Estimates for ideal, clean interfaces

surrogate r2SCAN+rVV10 gives YCu₅(101̄0) (P6/mmm) grown on PbF₂(111) (Fm3̄m) (remark: this method failed a lab check: work of separation) a work of separation per unit area of 1.4 J/m^2.

surrogate r2SCAN+rVV10 predicts that Ti₂GaN(101̄0) (P6₃/mmc) grown on Ti₂AlN(101̄0) (P6₃/mmc) has a work of separation per unit area of 4.2 J/m^2.

surrogate r2SCAN+rVV10 predicts that PdSi(111) (Pnma) grown on IrO₂(110) (P4₂/mnm) has a work of separation per unit area of 2.9 J/m^2.

surrogate r2SCAN+rVV10 gives Th(110) (Fm3̄m) grown on Cu₁₅Si₄(110) (I4̄3d) a work of separation per unit area of 3.4 J/m^2.